Surrogate-model predictions

## m-zirconia, manganese interstitial paired with zirconium-site magnesium (Mn_i–Mg_Zr)
surrogate HSE results
binding energy of the complex for EF at the CBM (energy cost of separating the pair): 0.01 eV

## gallium phosphide (GaP), phosphorus-on-gallium antisite defect paired with gallium-site calcium (P_Ga–Ca_Ga)
ML-predicted HSE results
binding energy of the complex for (Ca_Ga–P_Ga)^{×} from Ca_Ga′ + P_Ga^{•} (energy cost of separating the pair): 0.65 eV

## aluminum nitride (AlN), manganese interstitial paired with aluminum-site titanium (Mn_i–Ti_Al)
estimated HSE results
binding energy of the complex for EF at midgap (energy cost of separating the pair): 0.28 eV

## polar orthorhombic hafnium oxide [Pca2_1, no. 29], oxygen-site sulfur paired with oxygen-site carbon (S_O–C_O)
ML-estimated HSE results
binding energy of the complex for neutral pair from neutral constituents (energy cost of separating the pair): 1.59 eV

## diamond-cubic Ge [Fd-3m], N on Ge's site next to interstitial Li
ML-estimated HSE results
binding energy of the complex for neutral pair from neutral constituents (energy cost of separating the pair): 1.35 eV

## molybdenite (molybdenum disulfide) [P6_3/mmc, no. 194], molybdenum-site zinc paired with molybdenum-site titanium (Zn_Mo–Ti_Mo)
estimated HSE results
binding energy of the complex for neutral pair from neutral constituents (energy cost of separating the pair): 0.49 eV

## 2H-WS2 [P63/mmc], La on W's site next to interstitial F
ML-estimated HSE results
binding energy of the complex for (La_W–F_i)′′′ from La_W′′ + F_i′ (energy cost of separating the pair): -0.29 eV

## beta-Ga2O3 [C2/m], N on O's site next to interstitial vanadium (V, which isn't a vacancy)
ML-estimated HSE results
binding energy of the complex for (N_O–vanadium_i)^{••} from N_O^{×} + vanadium_i^{••} (energy cost of separating the pair): 1.43 eV

## α-quartz SiO2 [P3221], As on O's site next to C on O's site
ML-predicted HSE results
binding energy of the complex for (As_O–C_O)^{••} from As_O^{•} + C_O^{•} (energy cost of separating the pair): 3.62 eV

## gallium nitride (GaN), sodium interstitial paired with nitrogen-site sulfur (Na_i–S_N)
ML-estimated HSE results
binding energy of the complex for (S_N–Na_i)^{••} from S_N^{•} + Na_i^{•} (energy cost of separating the pair): -0.42 eV

## wurtzite ZnO [P63mc], In on Zn's site next to Sc on Zn's site
ML-predicted HSE results
binding energy of the complex for neutral pair from neutral constituents (energy cost of separating the pair): -0.45 eV

## cubic diamond (carbon), substitutional potassium paired with substitutional aluminum (K_C–Al_C)
surrogate HSE results
binding energy of the complex for (Al_C–K_C)′′ from Al_C′ + K_C′ (energy cost of separating the pair): 3.08 eV